Machine-learning estimates, not calculations

At the surrogate r2SCAN+rVV10 level, a film of Sb(0001) on MgI2(01-11) (remark: this method failed a lab check: work of separation) shows a work of separation per unit area of 0.25 J m-2.
At the surrogate r2SCAN+rVV10 level, a film of TiSi2(001) (Fddd) on RuAl2(101) (remark: this method failed a lab check: work of separation) shows a work of separation per unit area of 3.6 J m-2.
According to surrogate r2SCAN+rVV10, a film of SrRuO3(010) on Sn(100) has a work of separation per unit area of 1.77 J m-2.
According to surrogate r2SCAN+rVV10, a film of AlAsO4(01-12) on GaF3(01-12) has a work of separation per unit area of 1.33 J m-2.